Estimates, from a fitted model

For each compound: ML-estimated heat conductivity [W/m·K]; ML-estimated modulus of compression [gigapascals]; ML-estimated mean atomic volume [Å³ per atom]; ML-estimated highest phonon frequency [cm⁻¹]
Ta5Ni4Ga4: 7.8, 200, 14.58, 287
AgMnBi: 1.42, 52, 22.7, 167
NdZrFeTe4: 0.83, 46, 27.9, 221
CsI0.7F0.3 (Fm-3m, cubic): 0.62, 14, 43.4, 126
ErAlPt: 17.2, 130, 18.99, 299
platinum monobromide (PtBr): 9.4, 30, 23.4, 246
Tl2Ga4O7 (P-1, triclinic): 2.24, 65, 15.24, 790
Ca4TbCo3S10: 1.49, 64, 20.7, 394
CrGeS3: 3.58, 40, 19.46, 439
DyH2S2Cl: 1.51, 35, 17.91, 1905
CoTa1.9Nb0.1O6: 3.09, 210, 11.38, 889
Zn(AgAs)2: 6.2, 69, 19.23, 229
Zr1.1088Lu0.0112Ir0.98Sb0.9: 8.0, 160, 20.4, 214
Sc6CdTe2: 4.28, 67, 23.2, 257
chromium diarsenide (CrAs2): 6.4, 120, 16.08, 319
Ce3SSb5: 2.37, 65, 27.8, 242